Neural-network predictions for materials that may not exist

With ML-r²SCAN, we obtain for Sb2Ni2Pt5Mg (Fmmm) a spontaneous magnetization of 0.035 T.
With ML-r²SCAN, we obtain for sodium copper trifluoride (#161) a conduction-band effective mass parallel to the ab plane of 6.2 m₀.
With ML-r²SCAN, we obtain for RaRuO3 (P63/mmc) a zero-point vibrational energy (ZPVE) of 53.5 meV per atom.
Calculations on Al<sub>3</sub>Au<sub>2</sub>CrTi<sub>3</sub> (#8) with ML-r²SCAN yield a fraction of incident sunlight absorbed by an opaque specimen of 44.2 %.
Calculations on CdNa<sub>2</sub>STe (#156) with ML-r2SCAN+rVV10 yield a vib. free energy (1000 K) of -457 meV per atom.
With ML-r2SCAN+rVV10, we obtain for amorphous 40.2ZnO–29.1ZrO<sub>2</sub>–11.7Al<sub>2</sub>O<sub>3</sub>–19SnO<sub>2</sub> (mol%) (remark: a learned potential made the glass) a mean bond length ⟨d⟩ of 2.018 Å.
Calculations on Mg<sub>4</sub>O<sub>7</sub>V<sub>3</sub> (#148) with ML-r2SCAN+U yield a FM stabilisation energy against the most favourable competing order of -253 meV per magnetic atom.
Calculations on Mn<sub>6</sub>PdZr<sub>5</sub> (#71) with ML-r²SCAN yield an elastic constant C<sub>11</sub> of 138 GPa.
With ML-r2SCAN+rVV10 with HSE06 band edges, we obtain for InSe(0001) [P6<sub>3</sub>/mmc]/GeSb<sub>2</sub>Te<sub>4</sub>(0001) [R-3m] an electron barrier from GeSb<sub>2</sub>Te<sub>4</sub> into InSe of -0.04 eV.
Calculations on InAl(BO3)2 (R-3) with ML-r2SCAN with spin–orbit coupling yield a conduction band spin-splitting energy of 0.0 meV.
Calculations on Ni(111) in contact with Ti-terminated Ti<sub>3</sub>SiC<sub>2</sub>(0001) with ML-r2SCAN+rVV10 (remark: this method failed a lab check) yield an adhesion work (no more than twice the surface energy of the metal) of 5.2 J/m2.
With ML-r2SCAN+rVV10, we obtain for Ba<sub>2</sub>Bi<sub>2</sub>Sr (#164) a predicted hydrostatic deformation potential of the lowest direct gap (dE/d ln V) of 1.43 eV.
Calculations on UFeAg (P-62m) with ML-r²SCAN yield a ρ<sub>0λ</sub> product of 18.6 ×10⁻¹⁶ Ω m².
Calculations on CoPSe<sub>3</sub> (#146) (absolute temperature 300 K) with ML-r2SCAN+rVV10 yield a volumetric specific heat at constant volume of 1.80 MJ/(m³ K).
Calculations on HfPb<sub>6</sub>Se<sub>13</sub>Y<sub>2</sub>Zn<sub>2</sub> (#1) with ML-r2SCAN+rVV10 yield an elastic modulus (E) of 54 GPa.
With ML-r²SCAN, we obtain for Ru<sub>4</sub>Ta<sub>3</sub>Zr (#47) an ε<sub>2</sub> at 633 nm of 19.3.
With ML-r2SCAN+rVV10 with HSE06 band edges, we obtain for C2/c VS4(11-1) on I-43m Ca4Al6O13(100) an electron barrier from Ca<sub>4</sub>Al<sub>6</sub>O<sub>13</sub> into VS<sub>4</sub> of -2.13 eV.
With ML-r2SCAN shifted to the HSE06 gap, we obtain for B<sub>4</sub>H<sub>20</sub>K<sub>2</sub>MgN<sub>4</sub> (#88) a birefringence Δn at long wavelengths of 0.0048.
With ML-r²SCAN, we obtain for B<sub>3</sub>CFe<sub>3</sub>Sn<sub>2</sub>Sr<sub>2</sub> (#10) a ΔE<sub>f</sub> with SOC of -0.19 eV per atom.
With ML-r²SCAN, we obtain for La3Al12Cr2Co2Mo6 (Cmm2) an imaginary part of the dielectric constant due to interband transitions at 5 eV of 9.6.
With ML-r2SCAN+rVV10, we obtain for Cu(111) on YF3(001) (β-YF3 structure) (remark: this method failed a lab check) a θ<sub>c</sub> of 133 deg.
With ML-r²SCAN, we obtain for O<sub>6</sub>Sn<sub>2</sub>Zr (#65) an electron DOS mass m<sub>de</sub> of 0.33 m₀.
With ML-r²SCAN, we obtain for Au<sub>3</sub>Cu<sub>18</sub>Ge<sub>7</sub>Pt<sub>3</sub> (#175) a cohesive energy with SOC of 4.02 eV per atom.
Calculations on In<sub>0.125</sub>Ga<sub>0.875</sub>As<sub>0.25</sub>Sb<sub>0.75</sub>/Al<sub>0.9375</sub>Ga<sub>0.0625</sub>As<sub>0.0625</sub>Sb<sub>0.9375</sub>, (001) orientation, at the in-plane lattice constant of InAs with ML-HSE06 with spin–orbit coupling yield a predicted energy gap of In<sub>0.125</sub>Ga<sub>0.875</sub>As<sub>0.25</sub>Sb<sub>0.75</sub> of 0.355 eV.
Calculations on natroxalate (disodium oxalate) with ML-r2SCAN+rVV10 yield a density ρ of 2.41 g/cm3.
Calculations on BiCrMoO6 (Cmm2) with ML-r2SCAN+U shifted to the HSE06 gap yield a birefringence at a wavelength of 589 nm of 0.27.
Calculations on rhombohedral Pr₂GeAt₂ (R3̄m) with ML-r2SCAN+rVV10 yield a DOS effective mass m*<sub>DOS</sub> (holes) of 2.51 m₀.
Calculations on Br<sub>4</sub>I<sub>3</sub>SeTi<sub>3</sub> (#1) with ML-r2SCAN+U+rVV10 yield an electron DOS mass m<sub>de</sub> of 6.5 m₀.
With ML-r²SCAN, we obtain for AsMgTl (#11) a density ρ of 6.37 g/cm3.
Calculations on Co<sub>3</sub>Pt (#194) with ML-r²SCAN yield a P(E<sub>F</sub>) of -55 %.
Calculations on GaMg<sub>5</sub>Sc<sub>6</sub> (#71) with ML-r²SCAN yield an imaginary part of the dielectric constant due to interband transitions at 2 eV of 17.8.
Calculations on AsBa<sub>2</sub>Ge<sub>2</sub>P (#166) with ML-r2SCAN+rVV10 yield a Debye temperature of 204 K.